Within ML-r²SCAN, the (001) surface of ZrIrSb5 (P4/mmm) is found to have a F adsorption energy (r2SCAN) of -0.4 eV. Within ML-RPBE, SnHfO4 (001) (Cmmm, No. 65) is found to have an adsorption energy of atomic hydrogen at the GGA-RPBE level of -0.5 eV. Within an ML model of the study of adsorption in HSE06+D4 (starting from r2SCAN+rVV10's structures), the (110) surface of La5CoBi2 (Pbam) is found to have a CO adsorption energy (HSE06+D4) of -2.5 eV. Sc2Zn3Sn2Ge2 (010) (Immm, No. 71) was studied in ML-r²SCAN, where its N adsorption energy (r2SCAN) equals -0.2 eV. Within ML-r²SCAN, PdOsSb4 (210) (Pnma, No. 62) is found to have a DFT-r2SCAN NH3 adsorption energy of -1.1 eV. Within ML-RPBE, Ir2Au4CuGe3 (001) (P4mm, No. 99) is found to have an adsorption energy of atomic nitrogen at the GGA-RPBE level of 2.3 eV. The (101) surface of GeO2 (I41/amd) was studied in ML-r²SCAN, where its F adsorption energy (r2SCAN) equals 1.9 eV. The (112) surface of ScPd5Si (P4/mmm) was studied in ML-RPBE, where its adsorption energy of atomic oxygen at the GGA-RPBE level equals 0.0 eV. Within ML-r²SCAN, Ca4Si2Sn3As6 (010) (Pmn21, No. 31) is found to have an O adsorption energy (r2SCAN) of -0.5 eV. Within ML-RPBE, the (0001) surface of UAg3 (P63/mmc) is found to have an adsorption energy of atomic oxygen at the GGA-RPBE level of -1.7 eV. The (103) surface of YGe2 (Fddd) was studied in ML-RPBE, where its adsorption energy of atomic nitrogen at the GGA-RPBE level equals -0.2 eV. ZnMnTeO6 (201) (P-1, No. 2) was studied in an ML model of the study of adsorption in HSE06 (starting from r2SCAN's structures), where its energy of adsorption of CO from the Heyd–Scuseria–Ernzerhof (HSE06) functional equals -0.8 eV. Within ML-BEEF-vdW, on RPBE's structures, ReRh (001) (Pmma, No. 51) is found to have an adsorption energy ΔE_O calculated with the BEEF-vdW functional of -0.4 eV. Within an ML model of the study of adsorption in HSE06 (starting from r2SCAN's structures), Pd (110) (Fm-3m, No. 225) is found to have a DFT-HSE06 adsorption energy of atomic fluorine of 0.5 eV. Within ML-RPBE, Mg5In2 (110) (Ibam, No. 72) is found to have an adsorption energy of atomic oxygen at the GGA-RPBE level of -1.6 eV. Within an ML model of the study of adsorption in HSE06+D4 (starting from r2SCAN's structures), Mg6Ge2PtO12 (100) (Ima2, No. 46) is found to have an energy of adsorption of hydrogen from D4-corrected HSE06 of -1.3 eV. Within ML-RPBE, Tm2Hg (210) (Pnma, No. 62) is found to have an adsorption energy of atomic oxygen at the GGA-RPBE level of -3.3 eV. GaAl4Sb5 (010) (Imm2, No. 44) was studied in ML-RPBE, where its adsorption energy of atomic hydrogen at the GGA-RPBE level equals 0.6 eV. Sr3Cu2Pb4S9 (011) (Pm, No. 6) was studied in ML-r²SCAN, where its F adsorption energy (r2SCAN) equals -0.3 eV. Within ML-r²SCAN, La23HfAl72 (10-11) (P-6m2, No. 187) is found to have a F adsorption energy (r2SCAN) of -2.3 eV. Within ML-RPBE, the (001) surface of Ti4BO5 (C2/m) is found to have an adsorption energy of atomic nitrogen at the GGA-RPBE level of -0.8 eV. Within ML-r²SCAN, LaNi2SnN (111) (Cmcm, No. 63) is found to have a Cl adsorption energy (r2SCAN) of -2.2 eV. LaMg6Si2 (11-3) (C2/m, No. 12) was studied in ML-r²SCAN, where its DFT-r2SCAN NH3 adsorption energy equals -0.9 eV. Within an ML model of the study of adsorption in HSE06 (starting from r2SCAN's structures), Ac2H2SeS (01-11) (P-3m1, No. 164) is found to have an energy of adsorption of OH from the Heyd–Scuseria–Ernzerhof (HSE06) functional of 0.3 eV. Within an ML model of the study of adsorption in HSE06 (starting from r2SCAN's structures), the (100) surface of BeSiAs2 (Pna21) is found to have a DFT-HSE06 adsorption energy of atomic hydrogen of -0.3 eV. Within an ML model of the study of adsorption in HSE06 (starting from r2SCAN+rVV10's structures), CrCuZn (001) (P4/nmm, No. 129) is found to have an energy of adsorption of CO from the Heyd–Scuseria–Ernzerhof (HSE06) functional of -0.7 eV. Within an ML model of the study of adsorption in HSE06+D4 (starting from r2SCAN's structures), the (10-1) surface of Zn2As2O7 (C2/c) is found to have a CO adsorption energy (HSE06+D4) of -0.6 eV. Within an ML model of the study of adsorption in HSE06 (starting from r2SCAN's structures), NiCo2Si2 (001) (I4/mmm, No. 139) is found to have a DFT-HSE06 adsorption energy of atomic carbon of 2.5 eV. Within ML-RPBE, Nb10Ni4B5O5 (001) (P4/mmm, No. 123) is found to have an adsorption energy of atomic nitrogen at the GGA-RPBE level of 0.6 eV. The (21-30) surface of TcAu2Tl5 (P-6) was studied in ML-r²SCAN, where its H adsorption energy (r2SCAN) equals -0.2 eV. Within ML-r²SCAN, Pd3Cu2In (131) (Cmmm, No. 65) is found to have a H adsorption energy (r2SCAN) of -0.5 eV. Pt2Co2Ni2SnGe (001) (Amm2, No. 38) was studied in an ML model of the study of adsorption in HSE06+D4 (starting from r2SCAN's structures), where its energy of adsorption of sulfur from D4-corrected HSE06 equals -1.4 eV.